Predictions of a model fitted to DFT for materials that may not exist

We ran ML-r²SCAN+rVV10 on Ru$_3$S$_5$F$_2$ in P2$_1$ and found that its crystallographic density D$_x$ is 5.6 g cm⁻³.
When Ga$_3$PSe$_3$ in Cmc2$_1$ is calculated with ML-r²SCAN+rVV10, the highest LO phonon frequency at Γ is 394 cm⁻¹.
When C14H12B2O4 in P21/c is calculated with ML-r²SCAN+rVV10, the B is 14 GPa.
When La$_3$Sn$_3$Br$_2$ (lanthanum tin bromide) in C2/m is calculated with ML-r²SCAN+rVV10, the optical dielectric constant (real part, 633 nm) is 8.
When Li2BeIn3As3Se2 in P-4m2 is calculated with ML-r²SCAN+rVV10, the vibrational free energy F$_{vib}$ at T = 100 K is 32 meV per atom.
We ran ML-DFT-r2SCAN on Al4Ag5 in I4/mmm and found that its T$_{vis}$ of a 10 nm film is 18 %.
When the PbTe(100)/SnF$_3$(100) heterojunction is calculated with ML-r²SCAN+rVV10 with HSE06 band edges, the conduction-band offset (PbTe minus SnF$_3$) is -0.6 eV.
We ran ML-DFT-r2SCAN on the Ta-V-W-Re compound TaVWRe in F-43m and found that its speed of longitudinal sound waves is 5.1 km s⁻¹.
When SrLaAuS$_3$ (strontium lanthanum gold sulfide) in P2$_1$ is calculated with ML-DFT-r2SCAN, the predicted derivative of the band gap with respect to ln V is 1.4 eV.
We ran ML-r²SCAN shifted to the HSE06 gap on Ba$_3$Zn$_2$Ga$_4$SbPO$_8$ in Cm and found that its n at 589 nm is 2.6.
When La2Rh5SnB2 in P4/mbm is calculated with ML-DFT-r2SCAN, the energy of the lowest plasmon mode is 13 eV.
When Ba5AgSi2 in I4/mcm is calculated with ML-DFT-r2SCAN, the atomization energy per atom is 3.1 eV/atom.
When the (001) surface of Ca-Pd-Ag compound Ca$_2$Pd$_2$Ag in Immm is calculated with ML-DFT-r2SCAN, the isotropic surface stress f (tensile positive) is 1.2 N/m.
We ran ML-r²SCAN+rVV10 shifted to the HSE06 gap on KAuSe$_2$ (potassium gold selenide) in P4/mbm and found that its n at 589 nm is 3.6.
We ran ML-DFT-r2SCAN on the V-Rh-Ga compound VRh$_9$Ga$_2$ in P4/mmm and found that its worst-axis resistivity scaling figure of merit ρ$_0$ × λ is 15 ×10⁻¹⁶ Ω m².
When Ta$_2$O$_3$(SeO$_4$)$_2$ in R-3m is calculated with ML-DFT-r2SCAN, the hole Fröhlich coupling constant is 7.
We ran ML-DFT-r2SCAN on the Sr-Pd-Zn compound Sr$_2$Pd$_3$Zn$_5$ in Ibam and found that its absorptive part of the interband relative permittivity at 0.75 eV is 59.
We ran ML-DFT-r2SCAN on B8Sn in I4/mmm and found that its Ranganathan–Ostoja-Starzewski anisotropy index is 0.4.
When Ta$_3$MgC$_2$ (tantalum magnesium carbide) in P6$_3$/mmc is calculated with ML-DFT-r2SCAN, the crystallographic density D$_x$ is 12 g cm⁻³.
We ran ML-DFT-r2SCAN on In$_2$MoO$_3$ (indium molybdenum oxide) in P1 and found that its imaginary part of the dielectric function at 633 nm is 8.
When Si$_{0.81}$Ca$_{0.12}$Al$_{0.07}$O$_{1.102}$N$_{0.495}$ glass is calculated with ML-r²SCAN+rVV10 (remark: a learned potential made the glass), the average cation coordination is 4.2.
When LuBiCl$_6$ (lutetium bismuth chloride) in Amm2 is calculated with ML-DFT-r2SCAN, the crystallographic density D$_x$ is 4.2 g cm⁻³.
When LiCdO$_2$ (lithium cadmium oxide) in Pmmn is calculated with ML-r²SCAN+U, the vibrational free energy F$_{vib}$ at T = 200 K is 40 meV per atom.
When Cs$_4$Ca$_3$F$_{10}$ (cesium calcium fluoride) in I4/mmm is calculated with ML-DFT-r2SCAN, the m* of holes parallel to the (001) plane is 7 mₑ.